* CaSiWO6 in P-31c, at 300 K: ML-r²SCAN isotope-pure lattice thermal conductivity (LTC) 6 W m-1 K-1
* Cs₅Ag₆GeTe₆Se₃ in P1̄: ML-HSE estimated E_g 0.2 eV
* amorphous 44.9Ta₂O₅·29TiO₂·26.1HfO₂: ML-r2SCAN+rVV10 (remark: a learned potential made the glass) Young modulus 103 GPa
* amorphous W67Ba14Al14Cu5: ML-r²SCAN (remark: a learned potential made the glass; the modulus is about 15% above a fully relaxed glass's) Young modulus 88 GPa
* C₇H₉CuMo₃Cl₅O₁₀ in P2₁: ML-HSE estimated E_g 2.6 eV
* BaLa₄O₅ in C2/m: ML-r2SCAN+rVV10 estimated E_g 0.0 eV
* YGaP2 in R3m: ML-r2SCAN+rVV10 bulk modulus B_0 79 GPa
* α-W(111) on a cubic lanthanum aluminate (100) substrate, fit 2: ML-r2SCAN+rVV10 (remark: this method failed a lab check) work of separation W_sep 2.5 J m-2